Within ML-HSE06, Mg₇B₁₀O₂ (R3̄m, No. 166) is found to have an estimated energy gap of 0.00 eV.

A sulfur-on-lithium antisite defect (SLi) in NaLiPuS₃ (P2₁/m, No. 11) was studied in ML-r²SCAN with HSE06 band edges (remark: further charges may be stable), where its (0/+1) donor level above the valence band equals 0.94 eV.

A strontium-on-arsenic antisite defect (SrAs) in SrGa₂As₂ (P2₁/c, No. 14) was studied in ML-HSE06 (remark: further charges may be stable), where its (0/+1) donor level above the valence band equals 0.66 eV.

Within ML-r²SCAN, CrMnSi₂ (P2₁, No. 4) is found to have a modulus of rigidity of 131 GPa.